Approximate values from a learned model for possibly hypothetical materials (not first-principles results).

AlSb(001) covered by Pt2Ga3 by ML-r²SCAN => interface energy 0.3 J/m²
ScNiGa2 on CdZnTe2(001) by ML-r²SCAN => interface energy 0.4 J/m²
3C-SiC(110) covered by Sc2Pt by ML-r²SCAN => interface energy 1.4 J/m²
ZnO(000-1) covered by Hf2Si by ML-r²SCAN => interface energy -4.3 J/m²
Ga2AsSb(110) covered by Pd3P by ML-r²SCAN => interface energy 0.2 J/m²
InAlAs2(110) covered by Hf5Si3 by ML-r²SCAN => interface energy 0.7 J/m²
ZnS(001) covered by Nb3Au2 by ML-r²SCAN => interface energy 0.5 J/m²
PdAs2 on GaAs(001) by ML-r²SCAN => interface energy 1.0 J/m²
GaAs(001) covered by CoSi2 by ML-r²SCAN => interface energy 1.6 J/m²
GaN(10-10) covered by WB2 by ML-r²SCAN => interface energy 2.0 J/m²
Ca2In on c-BN(110) by ML-r²SCAN => interface energy 2.8 J/m²
Nb3In on InAlP2(001) by ML-r²SCAN => interface energy 0.0 J/m²
Si(111) covered by CoIn2 by ML-r²SCAN => interface energy 0.5 J/m²
Ti3Ir on CdSe(0001) by ML-r²SCAN => interface energy -0.4 J/m²
Ga2AsP(110) covered by Mo3Si by ML-r²SCAN => interface energy 1.5 J/m²
CrSi on Si(110), with segregated C by ML-r²SCAN => interface energy 1.6 J/m²